| Crystal | Space group | Method | Onset of direct absorption at 1 per μm [eV] |
|---|---|---|---|
| RhICl2 | C2/m | ML-r2SCAN+rVV10 shifted to the HSE06 gap | 2.6 |